Predictions of a model fitted to DFT for real and hypothetical materials (not first-principles results):

amorphous Si29Te71
functional: ML-r2SCAN+rVV10
remark: a learned potential made the glass
mean coordination: 2.6